| Formula | Space group | System | Theory | Remark | Result |
|---|---|---|---|---|---|
| monoclinic YCuSe2 | C2/m | La substituting for Cu | ML-DFT-HSE06 | further charges may be stable | (+1/0) defect level above the top of the valence band 1.76 eV |
| Pb(001)–CrB-structured NbB(010) interface | - | - | ML-r²SCAN+rVV10 | this method failed a lab check | interfacial work of separation 2.48 J/m^2 |